Surrogate-model predictions

Calculations on Nb2GaC (0001) [P6_3/mmc]/BaH2 (100) [Pnma] with estimated r2SCAN+rVV10 (remark: this method failed a lab check: work of separation) yield a work of separation of 1.87 J/m². Calculations on Nb3B2 (110) [P4/mbm]/SmRh (111) [Pm-3m] with estimated r2SCAN+rVV10 yield a work of separation of 4.06 J/m². With estimated r2SCAN+rVV10, we obtain for P42/mnm MoO2(101) on P63/mmc Ta2AlC(0001) a work of separation of 3.92 J/m². Calculations on W5Si3 (101) [I4/mcm]/Zr3O (10-11) [R-3c] with estimated r2SCAN+rVV10 yield a work of separation of 3.77 J/m². Calculations on LaMg (110) [Pm-3m]/NbC (100) [Fm-3m] with estimated r2SCAN+rVV10 yield a work of separation of 2.13 J/m². Calculations on CuSe2 (010) [Pnnm]/Ru (10-10) [P6_3/mmc] with estimated r2SCAN+rVV10 yield a work of separation of 2.99 J/m². Calculations on ScB12 (110) [Fm-3m]/Cu2SiS3 (010) [Cc] with estimated r2SCAN+rVV10 (remark: this method failed a lab check: work of separation) yield a work of separation of 2.46 J/m². With estimated r2SCAN+rVV10, we obtain for PtS2 (0001) [P-3m1]/MgS (100) [Fm-3m] a work of separation of 0.32 J/m².